Surrogate-model predictions

corundum-type Mg4Nb2O9(0001) on a cubic K2O(111) substrate by surrogate r2SCAN+rVV10 → work of separation (WoS) 0.76 J/m²
P42/mnm MoO2(101) on P-3m1 TiSe2(0001) by surrogate r2SCAN+rVV10 → work of separation (WoS) 0.66 J/m²
hexagonal AuSn(10-11) on a hexagonal ZrNi3(0001) substrate by surrogate r2SCAN+rVV10 → work of separation (WoS) 2.73 J/m²
hexagonal Ti2GaC(0001) on a face-centered cubic Pt(110) substrate by surrogate r2SCAN+rVV10 → work of separation (WoS) 6.06 J/m²
hexagonal TaS2(0001) on an orthorhombic FeSe2(101) substrate by surrogate r2SCAN+rVV10 (remark: this method failed a lab check: work of separation) → work of separation (WoS) 0.43 J/m²
body-centered cubic V(100) on a cubic RuGe(100) substrate by surrogate r2SCAN+rVV10 (remark: this method failed a lab check: work of separation) → work of separation (WoS) 4.43 J/m²
body-centered cubic Na(110) on a tetragonal Ni3P(100) substrate by surrogate r2SCAN+rVV10 → work of separation (WoS) 1.6 J/m²
Ni(001) in contact with TiAl-terminated Ti3AlN(001) by surrogate r2SCAN+rVV10 (remark: this method has passed no lab check, and failed one on pairs that react) → interfacial cleavage energy 4.4 J/m²
orthorhombic ScSi(001) on an anti-ThCr2Si2-type Gd2BiO2(001) substrate by surrogate r2SCAN+rVV10 → work of separation (WoS) 1.76 J/m²
I41/amd YSi2(001) on P-3m1 CaZn2P2(10-11) by surrogate r2SCAN+rVV10 (remark: this method failed a lab check: work of separation) → work of separation (WoS) 0.93 J/m²
P42/mnm MoO2(101) on P21 Te2O5(001) by surrogate r2SCAN+rVV10 (remark: this method failed a lab check: work of separation) → work of separation (WoS) 1.65 J/m²
Pm-3m VIr3(110) on Pnnm NiSb2(010) by surrogate r2SCAN+rVV10 → work of separation (WoS) 3.35 J/m²
orthorhombic NbB(010) on a hexagonal SrPd5(10-10) substrate by surrogate r2SCAN+rVV10 → work of separation (WoS) 4.76 J/m²
hexagonal LaCu2(0001) on a cubic CaTe(100) substrate by surrogate r2SCAN+rVV10 (remark: this method failed a lab check: work of separation) → work of separation (WoS) 0.9 J/m²
NaCl-type LiI(110) on a body-centered cubic Ag3PO4(110) substrate by surrogate r2SCAN+rVV10 → work of separation (WoS) 0.72 J/m²
face-centered cubic Au(100) on a trigonal Se(10-10) substrate by surrogate r2SCAN+rVV10 (remark: this method failed a lab check: work of separation) → work of separation (WoS) 0.88 J/m²
face-centered cubic Au(100) on a cubic AcH2(111) substrate by surrogate r2SCAN+rVV10 → work of separation (WoS) 2.32 J/m²
rhombohedral PtTe(0001) on a cubic Li2S(110) substrate by surrogate r2SCAN+rVV10 (remark: this method failed a lab check: work of separation) → work of separation (WoS) 0.35 J/m²
monoclinic LaTaO4(001) on a rhombohedral ZnSnO3(11-20) substrate by surrogate r2SCAN+rVV10 → work of separation (WoS) 1.77 J/m²
cubic NaCl(110) on an orthorhombic YCrO3(001) substrate by surrogate r2SCAN+rVV10 → work of separation (WoS) 1.22 J/m²
pyrite-type PdAs2(100) on a cubic ZrIr3(100) substrate by surrogate r2SCAN+rVV10 → work of separation (WoS) 3.32 J/m²
t-ZrO2(001) on a cubic AgBr(100) substrate by surrogate r2SCAN+rVV10 → work of separation (WoS) 0.44 J/m²
trigonal Ni2In3(10-10) on a monoclinic MgMoO4(110) substrate by surrogate r2SCAN+rVV10 (remark: this method failed a lab check: work of separation) → work of separation (WoS) 0.64 J/m²
hexagonal BaAg5(11-21) on an orthorhombic Gd3NbO7(010) substrate by surrogate r2SCAN+rVV10 (remark: this method failed a lab check: work of separation) → work of separation (WoS) 1.15 J/m²
cubic Nb3Sn(110) on an orthorhombic Rh2O3(001) substrate by surrogate r2SCAN+rVV10 (remark: this method failed a lab check: work of separation) → work of separation (WoS) 5.8 J/m²
tetragonal CoSn2(110) on a SnSe(100) (Pnma) substrate by surrogate r2SCAN+rVV10 (remark: this method failed a lab check: work of separation) → work of separation (WoS) 0.76 J/m²
monoclinic AlNbO4(001) on an orthorhombic AgCu2PS4(010) substrate by surrogate r2SCAN+rVV10 → work of separation (WoS) 0.33 J/m²
P-6m2 NbN(10-10) on Fm-3m LaS(100) by surrogate r2SCAN+rVV10 → work of separation (WoS) 2.18 J/m²
tetragonal AgAuF4(100) on a trigonal Cs2PtC2(10-10) substrate by surrogate r2SCAN+rVV10 → work of separation (WoS) 0.86 J/m²
tetragonal Cr5B3(112) on a tetragonal CsN3(100) substrate by surrogate r2SCAN+rVV10 (remark: this method failed a lab check: work of separation) → work of separation (WoS) 1.31 J/m²
tetragonal Hf3Te2(001) on a CsCl-type PrMg(100) substrate by surrogate r2SCAN+rVV10 → work of separation (WoS) 1.1 J/m²
Ni(111) in contact with B-terminated VB2(0001) by surrogate r2SCAN+rVV10 (remark: this method has passed no lab check, and failed one on pairs that react) → interfacial cleavage energy 4.89 J/m²